Neural-network predictions for real and hypothetical materials (not simulated directly):

Formula & Symmetry & Theory & Result \\
\hline
intermetallic Na₄IrPt₆Ga₆ & P6₃mc, no. 186 & ML-DFT (r2SCAN) & shear modulus G 35.8 GPa \\
C₂GeMo₄Zn & P6̄m2, no. 187 & ML-DFT (PBEsol) & ρ(300 K) 34.2 μΩ-cm \\